# Properties predicted by machine learning (not first-principles results)

[ML-r2SCAN] orthorhombic C3 Fe3 N2 Pt6 V2 Zn3 in Pmm2, orthorhombic: interband ε_2 at 5 eV = 8.45
[ML-r2SCAN] hexagonal Al2 Au1 Si1 Ti2 in P-6m2, hexagonal: interband ε_2 at 5 eV = 13.0